## glassy Te-As-Ga (34 at.% As and 17 at.% Ga, balance Te)
ML-r²SCAN+rVV10 results
remark: a learned potential made the glass
Young's modulus E: 23.8 GPa

## melt-quenched amorphous Zr-Mo-B (36 at.% Mo and 10 at.% B, balance Zr)
ML-r2SCAN results
remark: a learned potential made the glass; the modulus is about 15% above a fully relaxed glass's
Young's modulus E: 94 GPa

## glassy silicon phosphorus aluminum oxide (Si$_{0.69}$P$_{0.24}$Al$_{0.07}$O$_{2.085}$)
ML-r²SCAN+rVV10 results
remark: a learned potential made the glass
Young's modulus E: 62 GPa

## glassy Si:H (21 at.% H, ρ = 2.129 g/cm³)
ML-r²SCAN+rVV10 results
remark: a learned potential made the glass
Young's modulus E: 88 GPa

## glassy indium zinc tin tungsten oxide (In$_{0.56}$Zn$_{0.29}$Sn$_{0.1}$W$_{0.05}$O$_{1.48}$)
ML-r²SCAN+rVV10 results
remark: a learned potential made the glass
Young's modulus E: 104 GPa

## amorphous Ti59S17Sb12W12 oxide
ML-r²SCAN+rVV10 results
remark: a learned potential made the glass
Young's modulus E: 73 GPa

## amorphous Al92B8 oxynitride with 15% N
ML-r²SCAN+rVV10 results
remark: a learned potential made the glass
Young's modulus E: 167 GPa

## amorphous Si63Mg22B15 oxide
ML-r²SCAN+rVV10 results
remark: a learned potential made the glass
Young's modulus E: 67 GPa

## melt-quenched amorphous Co-B (9 at.% B, balance Co)
ML-r2SCAN results
remark: a learned potential made the glass; the modulus is about 15% above a fully relaxed glass's
Young's modulus E: 159 GPa

## glassy Te-Ge (13 at.% Ge, balance Te)
ML-r²SCAN+rVV10 results
remark: a learned potential made the glass
Young's modulus E: 19.0 GPa

## amorphous La41W32Nb27 oxide
ML-r²SCAN+rVV10 results
remark: a learned potential made the glass
Young's modulus E: 55 GPa

## glassy SiZrON (23.8 at.% Si, 14.6 at.% Zr, 30.8 at.% O and 30.8 at.% N)
ML-r²SCAN+rVV10 results
remark: a learned potential made the glass
Young's modulus E: 144 GPa

## glassy Se-Ga-S (17 at.% Ga and 8 at.% S, balance Se)
ML-r²SCAN+rVV10 results
remark: a learned potential made the glass
Young's modulus E: 17.4 GPa

## melt-quenched amorphous Al-B-Fe (29 at.% B and 6 at.% Fe, balance Al)
ML-r2SCAN results
remark: a learned potential made the glass; the modulus is about 15% above a fully relaxed glass's
Young's modulus E: 127 GPa

## amorphous Mo59B27Sn9Co5 oxide
ML-r²SCAN+rVV10 results
remark: a learned potential made the glass
Young's modulus E: 43.5 GPa

## glassy SrSiON (23.4 at.% Sr, 22.5 at.% Si, 26 at.% O and 28.2 at.% N)
ML-r²SCAN+rVV10 results
remark: a learned potential made the glass
Young's modulus E: 86 GPa

## amorphous N36Si30Zr21Ta13 oxide
ML-r²SCAN+rVV10 results
remark: a learned potential made the glass
Young's modulus E: 69 GPa

## amorphous Fe75W18Ti7 oxide
ML-r²SCAN+rVV10 results
remark: a learned potential made the glass
Young's modulus E: 76 GPa

## melt-quenched amorphous Mo-Ni-Nb (15 at.% Ni and 6 at.% Nb, balance Mo)
ML-r2SCAN results
remark: a learned potential made the glass; the modulus is about 15% above a fully relaxed glass's
Young's modulus E: 164 GPa

## glassy zirconium zinc oxide (Zr$_{0.62}$Zn$_{0.38}$O$_{1.62}$)
ML-r²SCAN+rVV10 results
remark: a learned potential made the glass
Young's modulus E: 124 GPa

## glassy Si-B-Zr-O (cation ratio Si:B:Zr = 76:18:6)
ML-r²SCAN+rVV10 results
remark: a learned potential made the glass
Young's modulus E: 56 GPa

## glassy SiAlYON (21.1 at.% Si, 17.5 at.% Al, 2 at.% Y, 35 at.% O and 24.3 at.% N)
ML-r²SCAN+rVV10 results
remark: a learned potential made the glass
Young's modulus E: 163 GPa

## glassy Sb-Ge-Te-Se (29 at.% Ge, 27 at.% Te and 14 at.% Se, balance Sb)
ML-r²SCAN+rVV10 results
remark: a learned potential made the glass
Young's modulus E: 28.3 GPa

## melt-quenched amorphous Zr-Ni-B (33 at.% Ni and 13 at.% B, balance Zr)
ML-r2SCAN results
remark: a learned potential made the glass; the modulus is about 15% above a fully relaxed glass's
Young's modulus E: 90 GPa